These calculated values have been blurred a little, so none is exact

When F on O's site next to N on O's site in sinoite (Si2N2O) is calculated with approximate HSE06 (remark: F_O–N_O(-2) has rearranged away from the named sites), the thermodynamic 0/-2 level above the valence band is 4.52 eV.
We ran approximate HSE06 on Si on Y's site next to interstitial O in bixbyite Y2O3 (remark: the host may rearrange around Si_Y–O_i(+3)) and found that its transition level above valence band (+3/+1) is 1.19 eV.
We ran approximate HSE06 on a complex of C on the Al site and Ge replacing an Al atom in alpha-Al2O3 in R-3c and found that its binding energy of the neutral pair is 2.25 eV.
When C on As's site next to a vacancy of Al in cubic AlAs is calculated with approximate HSE06 (remark: C_As–v_Al can rearrange into a lower defect; v_Al can rearrange into a lower defect), the binding energy when E_F lies at the conduction band's bottom is -1.66 eV.
We ran approximate HSE06 on one H atom in an interstitial position with a single La vacancy as its nearest neighbour in rhombohedral LaAlO3 in R-3c (remark: the host may rearrange around v_La–H_i(+2); a lower state of v_La–H_i(+2) may be missing) and found that its fixed-charge binding energy for v_La(+1) + H_i(+1) → v_La–H_i(+2) is 1.79 eV.
We ran approximate HSE06 on the W_Hf-V_O pair in monoclinic HfO2 and found that its association energy for W_Hf(+1) + v_O(+2) → W_Hf–v_O(+3) is -0.09 eV.
We ran approximate HSE06 on a complex of Sb on the Sn site and Sb in place of one Sn atom in rutile SnO2 and found that its binding energy in the neutral charge state is -0.37 eV.
We ran approximate HSE06 on a La_Zr substitution beside a C atom occupying an O site in HfZrO4 in Pc (an ordered alloy) and found that its defect-pair binding energy for C_O(0) + La_Zr(-1) → C_O–La_Zr(-1) is 0.34 eV.
We ran approximate HSE06 on F on the O sublattice with C at a site normally held by O as its nearest neighbour in bixbyite In2O3 (remark: C_O–F_O(+7) may not be converged; C_O(+6) may not be converged) and found that its fixed-charge binding energy for C_O(+6) + F_O(+1) → C_O–F_O(+7) is -1.87 eV.
When As on Si's site next to Ti on Si's site in 4H-SiC in P63mc is calculated with approximate HSE06, the binding energy of the complex formed via As_Si(+1) + Ti_Si(0) → As_Si–Ti_Si(+1) is 0.31 eV.
When Hf migration by the interstitial mechanism in La2O3 in P-3m1 (hexagonal, charge +2, unpaired electrons: 2) is calculated with approximate r2SCAN (remark: The lowest form's or the saddle's largest moves, in the smaller cell and then in HSE06, add up to over 0.8 Å, so HSE06's value is less sure), the kinetic barrier to long-range diffusion (within the (0 0 1) plane) is 1.52 eV.
We ran approximate HSE06 on a complex of aluminum on the silicon site and an As_Si substitution in α-quartz SiO2 and found that its complex binding energy for total charge -2 is -0.79 eV.
When interstitially diffusing S in charge state -2 in hafnon, HfSiO4 is calculated with approximate HSE06 (remark: In r2SCAN a form with the displaced host atom further from the guest, or the host further rearranged, lies up to 0.7 eV below the lowest compact form), the migration barrier (along [0 0 1]) is 0.2 eV.
When Hf in place of one Ga atom paired with substitutional Ti on the Ga sublattice in β-Ga2O3 in C2/m is calculated with approximate HSE06, the binding energy (positive if they attract) (Hf_Ga(+1) + Ti_Ga(0) → Hf_Ga–Ti_Ga(+1)) is 0.57 eV.
When a complex of Sc at a site normally held by Zr and Sc at a site normally held by Zr at nearest-neighbour separation in monoclinic ZrO2 is calculated with approximate HSE06, the transition level above valence band (0/-2) is 1.28 eV.
When a complex of a Na_Mg substitution and Ti substituting for Mg in rock-salt MgO is calculated with approximate HSE06, the neutral-state association energy is 5.23 eV.
We ran approximate HSE06 on interstitial F next to interstitial H in fluorite CaF2 and found that its charge-conserving binding energy for F_i(-1) + H_i(+1) → F_i–H_i(0) is 1.45 eV.
When one Si atom in place of a host In atom next to Si at a site normally held by Ga in CuAu-type InGaAs2 (an ordered alloy) is calculated with approximate HSE06 (remark: Si_Ga–Si_In(+2) can rearrange into a lower defect), the binding energy (positive if they attract) (between neutral defects) is -0.27 eV.
We ran approximate HSE06 on a nearest-neighbor pair of substitutional La on the Zr sublattice and Al in place of one Si atom in ZrSiO4 in I41/amd (remark: the host may rearrange around Al_Si–La_Zr(+1)) and found that its pair binding energy (Al_Si(+1) + La_Zr(0) → Al_Si–La_Zr(+1)) is 0.61 eV.
When the As_Si substitutional defect with the O_i defect as its nearest neighbour in silicon is calculated with approximate HSE06, the E_B (neutral) is 0.82 eV.
We ran approximate HSE06 on the nearest-neighbour configuration of O occupying one N site and Ti at a site normally held by Al in wurtzite AlN and found that its binding energy of the 0 complex is 1.57 eV.
When N replacing an O atom beside an Al_Sc substitution in cubic Sc2O3 in Ia-3 is calculated with approximate HSE06 (remark: the host may rearrange around Al_Sc–N_O(+3)), the energy of the +3/+2 transition below the conduction band bottom is 4.07 eV.
We ran approximate r2SCAN on B migration by the interstitial mechanism in Si3N4 in P63/m (β-phase, charge -1) and found that its diffusion barrier (along [0 0 1]) is 1.14 eV.
We ran approximate HSE06 on substitutional Se on the As site with Mg on the Ga sublattice as its nearest neighbour in zinc-blende GaAs in F-43m and found that its binding energy (Fermi level at the valence band's top) is 1.09 eV.